Estimated by a model fitted to DFT

We ran ML-estimated r2SCAN+rVV10 on the ScS(100)/CdCl2(0001) interface (remark: this method failed a lab check: work of separation) and found that its work of separation (WoS) is 0.4 J/m².
We ran ML-estimated r2SCAN+rVV10 on Pm-3m Cu3Au(111) on P63/mmc Ti2AlN(0001) and found that its work of separation (WoS) is 4.2 J/m².
We ran ML-estimated r2SCAN+rVV10 on the HfB12(100)/Cs2S(100) interface (remark: this method failed a lab check: work of separation) and found that its work of separation (WoS) is 0.6 J/m².
When P-6m2 TaN(10-11) on Pm-3m YbIn(110) is calculated with ML-estimated r2SCAN+rVV10, the work of separation (WoS) is 2.9 J/m².
We ran ML-estimated r2SCAN+rVV10 on the Ru(0001)/LiOH(001) interface (remark: this method failed a lab check: work of separation) and found that its work of separation (WoS) is 0.5 J/m².
When the PtGe(101)/RbErO2(0001) interface is calculated with ML-estimated r2SCAN+rVV10 (remark: this method failed a lab check: work of separation), the work of separation (WoS) is 0.4 J/m².
When the TiRu(111)/Sr2Sn(100) interface is calculated with ML-estimated r2SCAN+rVV10 (remark: this method failed a lab check: work of separation), the work of separation (WoS) is 2.1 J/m².
We ran ML-estimated r2SCAN+rVV10 on the Sc2O3(100)/CaO(100) interface and found that its work of separation (WoS) is 1.3 J/m².
We ran ML-estimated r2SCAN+rVV10 on the BaAg5(10-10)/NbGa3(101) interface and found that its work of separation (WoS) is 2 J/m².
When the HoTl(110)/Ni2Ge(001) interface is calculated with ML-estimated r2SCAN+rVV10, the work of separation (WoS) is 3.5 J/m².
We ran ML-estimated r2SCAN+rVV10 on the KMgF3(110)/La(111) interface (remark: this method failed a lab check: a work of adhesion's change between two substrates) and found that its interfacial cleavage energy is 0.7 J/m².
When Fddd TiSi2(010) on R-3c AlF3(11-20) is calculated with ML-estimated r2SCAN+rVV10 (remark: this method failed a lab check: work of separation), the work of separation (WoS) is 0.7 J/m².